ML-r2SCAN+U predicts that Ti5Te4Se6 [P-1] has a bulk modulus of 26.8 GPa.